Estimates, from a fitted model

Columns: ML-estimated highest phonon frequency [wavenumbers]; ML-estimated melting temperature [K]
CoLiAs = 365 1202
Sm₁.₈₄Bi₀.₁₆Ti₂O₇ = 782 1938
CuGe4O10Sr = 940 1502
YSm₃B₄O₁₂ = 1279 1795
Cu₂CrBa = 235 962
IrCa₂Ba₂O₆ = 646 1891
Er₂SrSi₃O₁₀ = 1059 1895
Cr₂Tl₃Ti₃P₉O₂₁ = 1123 1199
ErHoO₃ = 623 2518
HfGaInO₅ = 811 2145
Sr2Cu2NdCoO7 = 624 1709
Mn3Te2Br2O6 = 645 1189
Sr2MoSO6 = 1037 1369
Li4Sn0.8Pt0.2O4 = 705 1451
LaAg₀.₀₈Cu₀.₃₂Te₂ = 181 1506
Yb₆Se₂O₁₅ = 816 1913
HoNa₃Sb₂ = 189 1248
NaLa(MoO4)2 = 906 1416
K2CoO2 = 603 1150
Ba₀.₉₆Ga₀.₀₄Ge [Cmcm] = 203 1260
CsBeH₃ = 1741 756
V₆Hf₂S₁₉ = 476 1219
CsLuSe2 = 182 1727
Hf1.04Mn1.01Rh0.05P0.9 [Pnma] = 408 2115